Estimates, from a fitted model

Each compound, then its ML-estimated fundamental band gap [electron volts]
Ni₀.₀₅Ce₀.₉₅ScO₃, 3.2
Ag₃FMoO₄, 3.0
Mg₂.₈Ba₀.₂B₂O₆ [Pnnm], 7.4
BO₂SeTb, 3.3
HgS₀.₉₇₅Te₀.₀₂₅, 1.1
AlN₀.₉₅Br₀.₀₅, 5.8
O₄PtSe₄Tb₄ [C2/m], 1.0
N₂Sr₃, 1.0
HgMn₃N₄Si, 1.8
Ag₂Al₂Ge₂Se₇, 2.1
Zn₀.₃Be₀.₇Se, 3.9
Cu₂FeSnSe₃.₆K₀.₄, 1.0
Sr3Ti2(GeO4)3, 3.3
Al₀.₀₇B₀.₉₃N, 5.7
In₀.₉Ga₀.₁P₀.₉Sb₀.₁, 1.2
InNdS₃ [Pna2₁], 1.8
Ba0.2Ca0.8O, 5.7
Ca₀.₈Be₀.₂Mg₂N₂, 3.3
LaCaPO, 1.7
HMn₂N₃Sr₂, 1.3
Cu₀.₅Ag₀.₅InTe₂, 0.9
AsGeO₉Pr₃, 4.5
CuCl₀.₉₄F₀.₀₆, 3.2
Os₀.₉Ir₀.₁O₂, 0.76